Approximate values from a learned model for possibly hypothetical materials.

a-Ag0.48Te0.31Se0.14S0.07 / ML-r²SCAN+rVV10 (remark: a learned potential made the glass) / modulus of elasticity in tension 34.3 GPa